Predictions of a model fitted to DFT for possibly hypothetical materials

We ran ML-r2SCAN+rVV10 with HSE06 band edges on the Ba<sub>2</sub>TiO<sub>4</sub>(10-1) [P2<sub>1</sub>/c]/GdAlO<sub>3</sub>(100) [Pnma] interface (remark: 4f levels left out) and found that its valence band lineup (film measured from the substrate) is 0.27 eV. When Al<sub>Zn</sub> in As<sub>4</sub>SiSnZn<sub>2</sub> (space group I-4) (in the growth that favours it most) is calculated with ML-r2SCAN with HSE06 band edges (remark: further charges may be stable), the formation energy with the Fermi level at midgap is 0.32 eV. We ran ML-r2SCAN+rVV10 on baddeleyite-type HfO<sub>2</sub>(001) with a Tl(0001) overlayer (remark: this method failed a lab check) and found that its interfacial cleavage energy is 0.54 J/m². When As<sub>Ga</sub> in As<sub>2</sub>GaIn (space group Pmc2<sub>1</sub>) is calculated with ML-r2SCAN+rVV10 with HSE06 band edges (remark: further charges may be stable), the (+/0) CTL above the VBM is 0.50 eV. When Br migration by the vacancy mechanism in Ca4OBr6 (space group P63mc) (charge: -1, path: the easiest) is calculated with ML-HSE06 on a learned potential's paths, the migration barrier E<sub>m</sub> is 0.35 eV. We ran ML-r2SCAN meta-GGA on CuPtSb (space group P4/nmm) and found that its elastic shear modulus is 25.9 GPa. We ran ML-r2SCAN meta-GGA on an isolated Co solute atom in fcc elemental silver and found that its ΔH<sub>sol</sub> (elemental solute reference) is 1.19 eV. We ran ML-r2SCAN+D3 on amorphous Sb13Si12Te55S20 (remark: a learned potential made the glass) and found that its E<sub>form</sub> is -0.12 eV per atom.